# Values estimated by a neural network for known or invented materials

an ML model of a learned potential gives amorphous Ge0.46Te0.46As0.08 a density of 5.3 g/cm³. an ML model of a learned potential predicts that amorphous Sb16Ge14Se51S19 has a density of 4.2 g/cm³. an ML model of a learned potential gives amorphous Al0.56Si0.35Sc0.09O1.68 a density of 2.7 g/cm³. an ML model of a learned potential gives amorphous S0.55As0.24Te0.14Si0.07 a density of 3.1 g/cm³. an ML model of a learned potential gives amorphous Sb80Al12Ti8 oxide a density of 4.3 g/cm³. an ML model of a learned potential gives amorphous As15Te76Si9 a density of 5.3 g/cm³. an ML model of a learned potential gives amorphous As0.41Te0.24Si0.22S0.13 a density of 4.0 g/cm³. an ML model of a learned potential predicts that amorphous Sr0.52Si0.29La0.19O1.39 has a density of 4.4 g/cm³. an ML model of a learned potential gives amorphous Te0.45S0.3Ge0.25 a density of 4.3 g/cm³. an ML model of a learned potential predicts that amorphous Se0.67Ge0.25Ga0.08 has a density of 4.1 g/cm³. an ML model of a learned potential predicts that amorphous Se0.41Sb0.38Ge0.21 has a density of 5.2 g/cm³. an ML model of a learned potential predicts that amorphous Ge0.35Sr0.32Sc0.18La0.15O1.51 has a density of 4.4 g/cm³.